ML estimates for real and hypothetical materials (not first-principles results).

Within ML-r2SCAN+rVV10, bilayer Sb2Se2Te (remark: this method failed a lab check) is found to have an ideal work of separation of 0.310 J m⁻².
two-layer SnTe2 was studied in ML-r2SCAN+rVV10 (remark: this method failed a lab check), where its ideal work of separation equals 0.323 J m⁻².
two-layer PtS was studied in ML-r2SCAN+rVV10 (remark: this method failed a lab check), where its ideal work of separation equals 0.544 J m⁻².
Within ML-r2SCAN+rVV10, bilayer GeI2 (remark: this method failed a lab check) is found to have an ideal work of separation of 0.202 J m⁻².
two-layer SbGaS4 was studied in ML-r2SCAN+rVV10 (remark: this method failed a lab check), where its ideal work of separation equals 0.253 J m⁻².
bilayer MnAs2Se4 was studied in ML-r2SCAN+rVV10 (remark: this method failed a lab check), where its ideal work of separation equals 0.307 J m⁻².
two-layer ZrTe5 was studied in ML-r2SCAN+rVV10 (remark: this method failed a lab check), where its ideal work of separation equals 0.270 J m⁻².
two-layer Ga2Te5 was studied in ML-r2SCAN+rVV10 (remark: this method failed a lab check), where its ideal work of separation equals 0.280 J m⁻².
Within ML-r2SCAN+rVV10, two-layer Ca3Cu2O4Br2 (remark: this method failed a lab check) is found to have an ideal work of separation of 0.301 J m⁻².
Within ML-r2SCAN+rVV10, two-layer Ag2BrF(H2O) (remark: this method failed a lab check) is found to have an ideal work of separation of 0.571 J m⁻².
Within ML-r2SCAN+rVV10, bilayer Mg2Se (remark: this method failed a lab check) is found to have an ideal work of separation of 0.334 J m⁻².
Within ML-r2SCAN+rVV10, two-layer W2BiS2 (remark: this method failed a lab check) is found to have an ideal work of separation of 0.404 J m⁻².